Surrogate-model predictions

estimated HSE06 run on baddeleyite-type HfO2, Ca on Hf's site next to interstitial Mn finished: binding energy (positive if they attract) (between neutral defects) = 5.23 eV
ML-predicted HSE06 run on 4H-SiC, nearest-neighbour configuration of Se at a site normally held by C and one In atom in place of a host C atom finished: reaction energy gain for In_C(0) + Se_C(+2) → In_C–Se_C(+2) = 0.24 eV